# Surrogate-model predictions (not calculations)

Compound; Space group; Functional; Valence-band spin splitting Δv [meV]
Li9Cu2AgPd4I8; P-1, triclinic; ML-r2SCAN+SOC; 0.00
Ag2SeF6; C2/m, monoclinic; ML-r2SCAN+SOC; 0.00
double perovskite K2NaAlH6; -; ML-r2SCAN+SOC; 0.00
lanthanum(III) phosphate; P21/c, monoclinic; ML-r2SCAN+SOC; 0.00
CsV2PO8; R-3m, rhombohedral; ML-r2SCAN+SOC; 0.00
Cs6US6; R-3m, rhombohedral; ML-r2SCAN+SOC; 0.00
Sr2SiTiO6; P21/c, monoclinic; ML-r2SCAN+SOC; 0.00
Ga2Ti2O7; P21, monoclinic; ML-r2SCAN+SOC; 0.13
BAlN2; P3m1; ML-r2SCAN+SOC; 0.06
SbH3SeO4F6; P-1, triclinic; ML-r2SCAN+SOC; 0.00
NaSr2ReN4; R3, rhombohedral; ML-r2SCAN+SOC; 2.21
Hg2Sr3CaTe6; C2/m, monoclinic; ML-r2SCAN+SOC; 0.00